Machine-learning estimates, not calculations

Within ML-HSE06, interstitial Co atoms, q = +2 in ZrO2 (monoclinic) is found to have a migration enthalpy of 3.15 eV.